Machine-learning estimates for known or invented materials (not first-principles results):

Compound; Symmetry; Method; Result
orthorhombic Tl2RbI3; Immm, No. 71; ML-r2SCAN+rVV10; hole eff. mass (c direction) 1.34 m₀
Ba8Ac3; C2/m; ML-r2SCAN meta-GGA; Debye sound velocity vD 1.36 km s⁻¹